Surrogate-model predictions

1. 4H-SiC in P63mc, complex of an In atom occupying a C site and S substituting for C: ML-estimated HSE06 complex binding energy for total charge +1 0.89 eV
2. monoclinic HfO2, nearest-neighbor pair of a P_O substitution and a C_Hf substitution: surrogate HSE06 pair binding energy for a Fermi level at the host's own trapped hole's level 2.45 eV
3. diamond-cubic Ge, 1NN complex of the Te-on-Ge substitution with P on the Ge sublattice: ML-HSE06 binding energy (positive if they attract) (Fermi level at the valence band's top) -1.01 eV
4. zinc-blende GaAs, complex of N on the As site and P at a Ga site: estimated HSE06 stabilization energy of the pair in N_As(0) + P_Ga(0) → N_As–P_Ga(0) 0.82 eV
5. monoclinic ZrO2, lithium interstitial beside an Y_Zr substitution: ML-estimated HSE06 defect-pair binding energy for Y_Zr(-1) + Li_i(+1) → Y_Zr–Li_i(0) 0.29 eV
6. rutile GeO2, Ni on Ge's site next to interstitial Mn: surrogate HSE06 binding energy when E_F lies at the conduction band's bottom 1.2 eV
7. InGaZnO4 in P2/m, single B atom replacing Ga next to the K_Ga substitutional defect, an ordered alloy: surrogate HSE06 binding energy in the neutral charge state 1.1 eV
8. HfZrO4 in Pc, complex of a C_O substitution and a Co interstitial, an ordered alloy: ML-HSE06 pair binding energy (C_O(-1) + Co_i(+1) → C_O–Co_i(0)) 1.54 eV
9. monoclinic Ga2O3, complex of S in place of one O atom and a Na interstitial: ML-HSE06 binding energy (positive if they attract) (S_O(+4) + Na_i(+1) → S_O–Na_i(+5)) -1.1 eV
10. 2H-WSe2 in P63/mmc, 1NN complex of the N-on-Se substitution with the Ni interstitial: ML-HSE06 binding energy for E_F pinned at mid-gap 0.77 eV
11. hexagonal La2O3 in P-3m1, complex of Al on the La site and Sc substituting for La: ML-predicted HSE06 binding energy with pair and constituents neutral 0.2 eV
12. α-quartz SiO2, Fe_Si-S_O complex: surrogate HSE06 binding energy in the neutral charge state 1.8 eV
13. zinc-blende AlAs, K on the Al sublattice as a nearest neighbour of interstitial H: ML-HSE06 binding energy at E_F = the conduction band's bottom -0.56 eV
14. In0.5Ga0.5As, with In and Ga in alternate (001) planes (the real alloy is mostly random), first-neighbour pair formed by I at a site normally held by As and one F atom in place of a host As atom: surrogate HSE06 binding energy of the +2 complex 0.61 eV
15. romarchite (SnO), substitutional Nb on the Sn site and substitutional C on the O site side by side: estimated HSE06 charge-conserving binding energy for C_O(0) + Nb_Sn(+1) → C_O–Nb_Sn(+1) 0.32 eV
16. h-BN, one H atom in an interstitial position with one Mn atom in an interstitial position as its nearest neighbour: ML-HSE06 binding energy in the neutral charge state 3.98 eV
17. wurtzite ZnO, nearest-neighbor pair of a Co interstitial and Na substituting for Zn: ML-estimated HSE06 binding energy for Na_Zn(-1) + Co_i(+3) → Na_Zn–Co_i(+2) 1.94 eV
18. cuprite Cu2O, nearest-neighbor pair of a V_Cu vacancy and a F_O substitution: ML-estimated HSE06 energy gain upon F_O(+1) + v_Cu(-1) → F_O–v_Cu(0) 1.35 eV
19. bixbyite Sc2O3, Na_Sc-Na_i pair: ML-predicted HSE06 binding energy (positive if they attract) (Fermi level at the conduction band's bottom) 0.55 eV
20. wurtzite GaN, interstitial H and one Be atom in place of a host Ga atom on neighbouring sites: ML-HSE06 neutral-state association energy 4.43 eV
21. diamond cubic Si in Fd-3m, 1NN complex of interstitial F with substitutional Se on the Si site: surrogate HSE06 neutral complex dissociation energy 1.52 eV
22. bixbyite In2O3, Mn in place of one In atom beside a Be_In substitution: ML-predicted HSE06 energy lowering upon pairing, Be_In(+1) + Mn_In(+1) → Be_In–Mn_In(+2) 0.3 eV
23. ZrSiO4 in I41/amd, C_i interstitial next to a F_i interstitial: ML-predicted HSE06 binding energy for C_i(+2) + F_i(-1) → C_i–F_i(+1) 1.97 eV
24. β-Si3N4, K interstitial and one Ba atom in place of a host Si atom side by side: ML-estimated HSE06 binding energy (positive if they attract) (Ba_Si(0) + K_i(+1) → Ba_Si–K_i(+1)) 0.91 eV
25. sapphire (Al2O3), Br_O-Fe_Al complex: ML-predicted HSE06 fixed-charge binding energy for Br_O(-1) + Fe_Al(-2) → Br_O–Fe_Al(-3) 1 eV
26. rutile TiO2 in P42/mnm, 1NN complex of C at a site normally held by O with an extra H atom between lattice sites: surrogate HSE06 binding energy (attraction positive) for C_O(+6) + H_i(+1) → C_O–H_i(+7) 0.17 eV
27. wurtzite AlN in P63mc, Ba on Al's site next to S on N's site: ML-predicted HSE06 pair binding energy (Ba_Al(-1) + S_N(0) → Ba_Al–S_N(-1)) 0.43 eV
28. cubic Y2O3 in Ia-3, Ga in place of one Y atom paired with interstitial K: ML-HSE06 binding energy (positive if they attract) (Ga_Y(-2) + K_i(+1) → Ga_Y–K_i(-1)) 1.21 eV
29. MgO, interstitial vanadium next to an O vacancy: ML-estimated HSE06 binding energy of the complex (positive = bound) for (V_O–vanadium_i)••••• from V_O•• + vanadium_i••• -2.06 eV
30. 2H-MoS2, La in place of one Mo atom next to Si replacing a Mo atom: ML-HSE06 binding energy with the Fermi level at the valence band's top 1.1 eV
31. hafnon, HfSiO4, As_Hf substitutional defect next to one Si atom in place of a host Hf atom: surrogate HSE06 binding energy, neutral complex from neutral partners 0.45 eV
32. zinc-blende ZnSe in F-43m, In in place of one Zn atom beside Ag on the Zn site: ML-estimated HSE06 complex binding energy, Ag_Zn(-1) + In_Zn(+1) → Ag_Zn–In_Zn(0) 0.41 eV